# Machine-learning estimates for materials that may not exist (not calculations)

ML-r²SCAN run on Ba2Ir2P (C2/c) finished: cohesive energy with spin-orbit coupling = 4.78 eV/atom
ML-r2SCAN+rVV10 run on Gd2NiTe (R-3m) finished: lowest plasmon = 14.0 eV
ML-r²SCAN run on Am6InP3S2 (C2/m) finished: elastic constant (C13) = 38 GPa
ML-r²SCAN run on CaAuZn (P-6m2) finished: interband ε2 (1.25 eV) = 11.2
ML-r²SCAN run on Pr3W2N6 (Cm) finished: highest plasma frequency = 2.37 eV
ML-r²SCAN run on Cu3Se2S (Cc) finished: states at Fermi level = 0.79 per eV per atom
ML-r²SCAN run on Bi5PbSi3 (Cmc21) finished: volume = 31.1 Å³ per atom
ML-r²SCAN run on Mn9As2Se6 (Pmm2) finished: density = 4.76 g/cm³
ML-r²SCAN run on Nb2Rh3Zn (P4/mmm) finished: reflectance (450 nm) = 58.2 %
ML-r²SCAN run on MgTiO3 (P4mm) finished: electron mass (along c) = 5.3 m_e
ML-r²SCAN run on SnIr3Al4 (Pmmm) finished: mean interband ε2 from 800 to 2500 nm = 27.3
ML-r2SCAN with spin–orbit coupling run on Ag2MgGeSe4 (I-42m) finished: conduction spin splitting coefficient α = 0.1186 eV Å